Output of a DFT surrogate for materials that may not exist

We ran ML-r2SCAN+rVV10 on the tetragonal MoSi2(110)/MgCu2-type HfMo2(110) interface and found that its work function of MoSi2 minus that of HfMo2 is 0.22 eV.